A machine-learned model estimated all of the following values to approximate the stated functional; they are not calculations or measurements. Some random noise has been added.

For the defect in Ge made by adding the Al interstitial to a vacant site bordered by one Se in substitutional positions, the ML-estimated HSE06 neutral-interstitial binding energy is about 4.9 eV.
Q: What is the ML-estimated HSE06 trap binding energy (last interstitial only, all species neutral, positive if trapped) for interstitial Zn trapped by the dopant-decorated vacancy Zn4V in Si (Fd-3m)? A: 2.9 eV.
Note on the nearest-neighbour pair of one F atom in place of a host Ge atom and one Fe atom in place of a host Si atom in SiGe, ordered as zinc blende (the real alloy is random) (remark: all defects neutral): binding energy with ML-estimated HSE06 is about 2.4 eV.
For interstitial Pd bound to a complex of one vacancy and three Be on adjoining lattice sites in Si, the neutral-interstitial binding energy at the ML-estimated HSE06 level of theory is 3.0 eV.
The ML-estimated HSE06 functional places the binding energy (energy released when two neutral defects form a neutral pair) for a vacancy left by a missing Ge atom and Cr on the Ge sublattice side by side in SiGe, ordered as zinc blende (the real alloy is random) at about 2.1 eV.
For the interstitial detachment energy (cost of moving the added interstitial far from the cluster, all species neutral) for an interstitial Zn atom bound to the AsV cluster in Ge (Fd-3m), the ML-estimated HSE06 value is 4.55 eV.
With the ML-estimated HSE06 functional, the binding energy (energy released when two neutral defects form a neutral pair) for a pair of adjacent defects in SiGe, ordered as zinc blende (the real alloy is random) comprising the Al_Ge substitutional defect and Sr on the Si sublattice works out to about 1.07 eV.
If you need the total binding energy (energy released on assembling the neutral cluster from isolated neutral defects) for a monovacancy with one Be and three N substituted in its first shell in Si, ML-estimated HSE06 gives 8.6 eV.
For the 1NN complex of one Li atom in place of a host Si atom with substitutional Ag on the Si site in SiGe, ordered as zinc blende (the real alloy is random), we find the ML-estimated HSE06 neutral-state binding energy to be 0.44 eV.
Here the binding energy (drop in energy from two distant neutral defects to one neutral pair) for the nearest-neighbour configuration of Ca on the Si sublattice and substitutional Cd on the Si site in silicon is given by ML-estimated HSE06 as about 1.40 eV.
For reference, the ML-estimated HSE06 interstitial binding energy (relative to the existing neutral cluster and a distant neutral interstitial, positive if bound) for a complex of one vacancy and one Be on adjoining lattice sites in Ge with vanadium at an interstitial site attached is 2.7 eV.
Next is a single In3ZnV defect in silicon (remark: all defects neutral), where ML-estimated HSE06 puts the total vacancy-dopant binding energy at about 6.8 eV.
The ML-estimated HSE06 prediction for the neutral-interstitial binding energy of a vacant site bordered by four Zn in substitutional positions in germanium after capturing the Co interstitial is about 1.27 eV.
